Approximate values from a learned model for possibly hypothetical materials (not first-principles results).

Calculations on a-Al0.76Si0.24OxNy (N/(N+O) = 0.05) with ML-r2SCAN (remark: a learned potential made the glass) yield a static k value of 7.6. With ML-HSE06, we obtain for ZnCd2PSI (space group Cc) a predicted energy gap of 2.15 eV. With ML-r2SCAN, we obtain for nickel diarsenide (NiAs2) (space group Pnnm) (remark: without LO-TO splitting) a maximum zone-center phonon frequency (no LO-TO splitting) of 288 cm⁻¹. With ML-r2SCAN+rVV10 with HSE06 band edges, we obtain for F-43m AlAs(110) on I41/a SrWO4(001) a valence band offset of AlAs with respect to SrWO4 of 3.90 eV. With ML-r2SCAN+rVV10, we obtain for a two-layer ZrOsS4 slab (remark: this method failed a lab check) a work of adhesion of 0.328 J/m2. With ML-r2SCAN+rVV10, we obtain for amorphous In72Ga19Ta9 oxide (remark: a learned potential made the glass) a density of 6.80 g/cc. Calculations on the SiSe2 (010)/Zr3GeO8 (001) interface, lattice match 2 with ML-r2SCAN+rVV10 (remark: this method failed a lab check) yield an interfacial work of separation of 0.27 J/m2. With ML-r2SCAN, we obtain for a Va_N[0] center in MoHf3N2 (space group Cmcm) (N-rich) a ΔEf of 3.61 eV. Calculations on a (101)-oriented CdMg surface (space group Pmma) with an ML model of the study of adsorption in HSE06+D4 (starting from r2SCAN+rVV10's structures) yield a ΔE_S* (HSE06+D4) of -1.70 eV. With ML-r2SCAN, we obtain for a Va_Al[0] center in AlZn11Er (space group C2/m) (Al-rich) a ΔEf of 0.76 eV. Calculations on a neutral O vacancy in Am2Zr2O7 (space group Fd-3m) (O-rich) with ML-r2SCAN yield a ΔEf of 4.98 eV. With ML-r2SCAN, we obtain for Ta5B6 on InAlAs2(001) an interface energy E_int of 1.75 J/m2. Calculations on AgKPo (space group P4/nmm) with ML-r2SCAN+rVV10 yield an electron band mass of 0.098 m_0. Calculations on a two-layer Ta2NTe2 slab with ML-r2SCAN+rVV10 (remark: this method failed a lab check) yield a work of adhesion of 0.363 J/m2. With ML-r2SCAN+rVV10, we obtain for Tl2OsBr4Cl2 (space group C2/m) a valence-band hole effective mass of 3.12 m_0. Calculations on single-layer MoTe2/AuAl2 (111) with ML-r2SCAN+rVV10 yield an ideal work of separation (unrelaxed) of 0.63 J/m2. Calculations on Gd3Y2SbPd2O16 (space group C2/m) with ML-HSE06 yield a predicted energy gap of 1.22 eV. With ML-r2SCAN, we obtain for a (201)-oriented Ni7Co53InSc3 surface (space group Pm-3) a surface energy σ of 2.31 J/m2. With ML-r2SCAN, we obtain for crystalline HfAlN2 in contact with a-SiO2 (remark: a learned potential made the glass; this method failed a lab check) a WF_eff of 3.41 eV. Calculations on ZnMgK2As2 (space group P-4m2) with ML-HSE06 yield a predicted energy gap of 1.45 eV. Calculations on Pb and Cu on each other's sites in YbCu3Pb4O12 (space group Im-3) (charge: 0) with ML-r2SCAN+U yield a defect formation energy E_form of a closely spaced antisite pair of 1.13 eV. With ML-r2SCAN, we obtain for Cu3Li6Cs9C8F28 (space group C222_1) a predicted energy gap of 2.98 eV. With ML-r2SCAN+rVV10, we obtain for ReSbSiO8 (space group C222_1) an electron band mass of 3.4 m_0. With ML-r2SCAN+rVV10, we obtain for I4/mcm Nb5Si3(110) on I4/mmm Ba2ZnN2(101) (remark: this method failed a lab check) an interfacial work of separation of 2.11 J/m2. Calculations on Ni3FeBi12S20 (space group Pm) (300 K) with ML-r2SCAN+rVV10 yield an isotope-pure lattice thermal conductivity (LTC) of 0.82 W/(m K). Calculations on the interface of AlGaN (Al fraction 0.375) with In0.25Al0.1875Ga0.5625N, (0001) orientation, at the in-plane lattice constant of AlN with ML-HSE06 with spin–orbit coupling (remark: this method failed a lab check) yield a valence band offset of Al0.375Ga0.625N with respect to In0.25Al0.1875Ga0.5625N of -0.52 eV. Calculations on In3ScMo2O12 (space group C2/c) with ML-r2SCAN yield a valence-band hole effective mass of 4.4 m_0. With ML-r2SCAN, we obtain for HfRhSb (space group F-43m) a valence-band hole effective mass of 0.52 m_0. With an ML model of the study of adsorption in HSE06 (starting from r2SCAN+rVV10's structures), we obtain for a (22-1)-oriented FeMg3Sc4 surface (space group C2/c) an energy of sulfur adsorption with the Heyd–Scuseria–Ernzerhof (HSE06) functional of -3.52 eV. Calculations on Ga2CuNi3 (space group P-3m1) with ML-r2SCAN yield a formation enthalpy of -0.28 eV atom⁻¹. With ML-r2SCAN, we obtain for amorphous Ge0.51Sr0.32Al0.17O1.59 (remark: a learned potential made the glass) an energy of formation per atom of -2.63 eV atom⁻¹. Calculations on a (01-12)-oriented WInO4 surface (space group P-3m1) (from the bulk band edges) with ML-HSE06 yield a VBM depth below vacuum of 7.23 eV.